Sr<sub>2</sub>PBr in R-3m, evaluated at temperature T = 300 K | ML-r2SCAN+rVV10 | isotopically pure lattice thermal conductivity 2.45 W/(m K)
zinc(0001)/hafnium oxide (001) (baddeleyite structure) | ML-r2SCAN+rVV10 with HSE06 band edges | electron barrier 1.33 eV